{"compound": "InP", "space_group": "F-43m, #216", "system": "manganese-on-indium substitution (Mn_In)", "method": "an ML model of the study of a defect (r²SCAN+rVV10, against HSE06's band edges)", "remark": "further charges may be stable", "defect's formation energy in mid-gap, under the growth that favours it [eV]": 0.8}
{"compound": "HgCd2ZnSb4", "space_group": "Pc", "system": "Cd on Hg's site, in the growth that favours it most", "method": "ML-r²SCAN with HSE06 band edges", "remark": "further charges may be stable", "formation energy with Fermi level in mid gap [eV]": 0.0}